Machine-learning estimates for possibly hypothetical materials (not simulated directly):

## CuZrMg$_2$ (I4/mmm, #139), (102) surface plane
ML-r2SCAN results
r²SCAN adsorption energy of H: -0.9 eV

## SnAl$_{12}$Ge$_3$Sb$_8$ (P$\bar{3}$m1, #164), (01$\bar{1}$2) surface plane
ML-RPBE results
RPBE adsorption energy of H: -0.1 eV

## GaPdHf (P$\bar{6}$2c, #190), (11$\bar{2}$2) surface plane
ML-RPBE results
DFT-RPBE OH adsorption energy: -1.7 eV

## Rh2PdB2 (Cc), (13-3) surface
ML-r2SCAN results
r²SCAN adsorption energy of H: -0.5 eV

## Ga$_4$Mn$_3$ (C2/m, #12), (11$\bar{1}$) surface plane
ML-RPBE results
RPBE adsorption energy of S: -1.2 eV

## MnAl14Ge (R-3m), (10-14) surface
ML-BEEF-vdW, on RPBE's structures results
N adsorption energy (BEEF-vdW): -1.1 eV

## Sn$_3$As (Imm2, #44), (100) surface plane
ML-RPBE results
DFT-RPBE CO adsorption energy: 0.0 eV

## BiGaO4 (C2/c), (20-1) surface
ML-r2SCAN results
r²SCAN adsorption energy of Cl: 0.4 eV

## GaAs (F$\bar{4}$3m, #216), (110) surface plane
ML-r2SCAN results
HCOO adsorption energy (r2SCAN): -1.0 eV

## AuRh$_2$Ag$_3$La$_4$ (P4/mmm, #123), (113) surface plane
ML-r2SCAN results
r²SCAN adsorption energy of F: -2.7 eV

## Pr5Mn3In2GaAs8 (P-3m1), (01-11) surface
ML-RPBE results
DFT-RPBE OH adsorption energy: -0.9 eV

## Fe2Ni13Te (P4/mmm), (001) surface
ML-RPBE results
RPBE adsorption energy of H: 0.0 eV

## CoBaO$_2$ (Cmcm, #63), (010) surface plane
an ML model of the study of adsorption in HSE06+D4 (starting from r2SCAN's structures) results
ΔE$_{ads}$(OH) at the HSE06-D4 level: -0.3 eV

## Zn$_{17}$Ho$_2$ (R$\bar{3}$m, #166), (02$\bar{2}$1) surface plane
ML-RPBE results
RPBE adsorption energy of H: -0.2 eV

## NbGaO$_4$ (P2/c, #13), (010) surface plane
ML-RPBE results
DFT-RPBE CO adsorption energy: -0.3 eV

## Ti$_2$YN$_3$ (Immm, #71), (103) surface plane
an ML model of the study of adsorption in HSE06 (starting from r2SCAN's structures) results
adsorption energy E$_{ads}$ of CO calculated with the HSE06 hybrid functional: -1.0 eV

## MgZr$_4$N$_2$ (Cmcm, #63), (130) surface plane
an ML model of the study of adsorption in HSE06+D4 (starting from r2SCAN's structures) results
H adsorption energy (HSE06+D4): -1.5 eV

## PTe2O7 (Pca21), (210) surface
an ML model of the study of adsorption in HSE06 (starting from r2SCAN's structures) results
F adsorption energy (HSE06): 1.4 eV

## SnCo$_{10}$Si$_3$ (P$\bar{3}$m1, #164), (0001) surface plane
an ML model of the study of adsorption in HSE06 (starting from r2SCAN's structures) results
H adsorption energy (HSE06): -0.5 eV

## FeP4 (I4/m), (101) surface
an ML model of the study of adsorption in HSE06 (starting from r2SCAN's structures) results
O adsorption energy (HSE06): 0.2 eV

## Nb4C3 (C2/m), (101) surface
an ML model of the study of adsorption in HSE06 (starting from r2SCAN's structures) results
adsorption energy E$_{ads}$ of CO calculated with the HSE06 hybrid functional: -2.8 eV

## Bi$_3$Au$_4$Ca$_2$ (Cmce, #64), (010) surface plane
ML-r2SCAN results
r²SCAN adsorption energy of H: 0.1 eV

## In$_5$C$_3$ (C2, #5), (111) surface plane
an ML model of the study of adsorption in HSE06 (starting from r2SCAN+rVV10's structures) results
S adsorption energy (HSE06): -0.8 eV

## Sn$_4$Sc$_3$ (C2/m, #12), (001) surface plane
ML-r2SCAN results
r²SCAN adsorption energy of O: -1.4 eV